ML estimates for possibly hypothetical materials (not simulated directly):

When a-As19S7Si74 is calculated with ML-r²SCAN+D3 (remark: a learned potential made the glass), the energy of formation per atom is -0.31 eV/atom.
When amorphous Ge22Se67S11 is calculated with ML-r²SCAN+D3 (remark: a learned potential made the glass), the energy of formation per atom is -0.11 eV/atom.
We ran ML-r2SCAN on a-Si0.64Mg0.32Sr0.04O1.64 (remark: a learned potential made the glass) and found that its energy of formation per atom is -2.94 eV/atom.
When a-As13Ge19Sb29Se11Te28 is calculated with ML-r²SCAN+D3 (remark: a learned potential made the glass), the energy of formation per atom is 0.02 eV/atom.
When a-Ga13Ge45Se14Te28 is calculated with ML-r²SCAN+D3 (remark: a learned potential made the glass), the energy of formation per atom is -0.08 eV/atom.
We ran ML-r²SCAN+D3 on a-S0.7Se0.3 (remark: a learned potential made the glass) and found that its energy of formation per atom is 0.05 eV/atom.
When a-Si0.75Y0.22Ti0.03O1.89 is calculated with ML-r2SCAN (remark: a learned potential made the glass), the energy of formation per atom is -3.10 eV/atom.
We ran ML-r²SCAN+D3 on a-As11Sb5Se84 (remark: a learned potential made the glass) and found that its energy of formation per atom is 0.04 eV/atom.